Machine-learning estimates, not calculations

| compound | method | remark | work of separation [J/m²] |
|---|---|---|---|
| P63/mmc V2AlC(0001) on Aea2 Si2CN4(100) | estimated r2SCAN+rVV10 | this method failed a lab check: work of separation | 2.97 |